Predictions of a model fitted to DFT (not first-principles results):

When a two-layer Mo₆AgTe₆ slab is calculated with ML-r2SCAN+rVV10 (remark: this method failed a lab check), the work of separation is 0.35 J/m².
When NaH₂SeI [Pmma] is calculated with ML-r2SCAN+rVV10, the hole mass is 1.3 m_e.
We ran ML-r2SCAN+U on VTeO₄ [P2₁/c] and found that its shear modulus is 33 GPa.
When a (40-1)-oriented Sc₆SiBiSe₄ surface [C2/m] is calculated with ML-r²SCAN, the adsorption energy of CO by r2SCAN is -1.0 eV.
When Th₂LiRb₂KS₆ [R3m] is calculated with ML-r2SCAN+rVV10, the formation energy is -1.9 eV/atom.
When a neutral Al vacancy in Al4Sb3N [Imm2] (Al-rich) is calculated with ML-r²SCAN, the formation energy is 2.0 eV.
We ran ML-r²SCAN on CoIn₂Mg₂C₈ [C2/m] and found that its shear modulus is 42 GPa.
When Al₂InN₃ [Cc] (300 K) is calculated with ML-r²SCAN, the isotopically pure lattice thermal conductivity is 56 W/(m K).
When HfPaC₂ [Pnma] is calculated with ML-r2SCAN, quasi-harmonic to first order, the mean linear thermal expansion at 300 K by r2SCAN is 6 10⁻⁶/K.
When a (100)-oriented Ga₂BiLaO₆ surface [Pmc2₁] is calculated with ML-r²SCAN, the ionization energy is 5.8 eV.
We ran ML-r²SCAN on In₅U₂Th [P-1] and found that its bulk modulus is 67 GPa.
We ran ML-r2SCAN with HSE06 band edges on the sulfur vacancy (VS) in BiZn₃AgS₅ [P1] (growth conditions most conducive to defect formation) (remark: further charges may be stable) and found that its formation energy with Fermi level in mid gap is 1.8 eV.